Q: What does ML-r2SCAN+U give for orthorhombic CoMgO3 (Pnma)?
A: The formation energy is -1.67 eV/atom.

Task: estimate the ML-r2SCAN+rVV10 result for monoclinic PuFr2Cl4F2 (Cc).
Answer: formation energy -2.73 eV/atom

Q: What does ML-r2SCAN+rVV10 give for Ta8Ni7S (P4mm)?
A: The formation energy is -0.31 eV/atom.

Task: estimate the ML-DFT-r2SCAN result for Hg5Ge2O8(O2) (P42/ncm).
Answer: formation energy -0.80 eV/atom

Q: What does ML-DFT-r2SCAN give for tetragonal Sn5Al2Ba2 (P4/mmm)?
A: The formation energy is -0.33 eV/atom.

Q: What does ML-r2SCAN+rVV10 give for monoclinic CaBrCl (P21/m)?
A: The formation energy is -2.56 eV/atom.

Q: What does ML-DFT-PBEsol give for tetragonal Fe2Y2Ce6As8P (P-4m2)?
A: The formation energy is -1.21 eV/atom.

Task: estimate the ML-DFT-r2SCAN result for tetragonal V2Zr7KGe9 (P4/mmm).
Answer: formation energy -0.67 eV/atom

Q: What does ML-r2SCAN+rVV10 give for cubic Rb3PS4 (I-43m)?
A: The formation energy is -1.19 eV/atom.

Task: estimate the ML-r2SCAN+rVV10 result for monoclinic Ag3NaBaC6N10 (C2).
Answer: formation energy -0.07 eV/atom

Q: What does ML-DFT-r2SCAN give for CsNp3O9 (P-1)?
A: The formation energy is -2.99 eV/atom.

Q: What does ML-DFT-r2SCAN give for cubic IrMo6Si (Pm-3)?
A: The formation energy is -0.20 eV/atom.

Q: What does ML-DFT-r2SCAN give for monoclinic Cu20MgNdSr2 (C2)?
A: The formation energy is -0.06 eV/atom.

Task: estimate the ML-DFT-r2SCAN result for monoclinic SnV2BaO8 (P21/c).
Answer: formation energy -2.61 eV/atom

Task: estimate the ML-DFT-r2SCAN result for tetragonal InPd8Co4Sc3 (I4/mmm).
Answer: formation energy -0.52 eV/atom

Task: estimate the ML-DFT-r2SCAN result for monoclinic Bi2RhMg8 (C2/m).
Answer: formation energy -0.21 eV/atom